Properties predicted by machine learning for real and hypothetical materials (not calculations).

amorphous La63Si37 oxynitride with 30% N was studied in an ML model of a learned potential, where its density equals 5.28 g/cm³.